Estimates, from a fitted model

# ML-estimated volume per atom [Å³]
K2VLiSe4 = 28.4
Cd₆N₆OW₂ = 14.80
CsMoNbO₆ = 16.47
Ba₂La₀.₀₂Ce₀.₀₁₆Y₀.₉₈NbO₆.₀₃₂ = 15.08
H₄PbC₄N₆ = 11.87
F₁₁NaNiSn₂ = 13.58
Ca₃Mg₄OS₆Sb = 20.2
AuLa₂Si₃ = 22.1
Br₆K₃La = 36.8
Cl₆H₈N₂Ti = 14.52
AsH2BrF6 = 14.88
B₃GaO₁₄Sb₂Tm₂ = 10.65
Ba₂Li₃O₆Ta = 13.07
Na₄S₁₂Sn₅ = 23.6
CuP₂Tl = 20.0
LiAl₀.₂₁Fe₀.₇₉Si₂O₆ = 10.62
P63mc Zn0.64Cd0.36S = 21.6
MoH8N2O4 = 9.41
Ba₅BrMn₃O₁₈ = 15.34
IrFS = 15.47
Ag₈CdS₅ = 20.0
H₅C₆RhN₂ClO₄ = 12.38
P₃RhSr = 18.85
F₅Li₂Mg = 10.13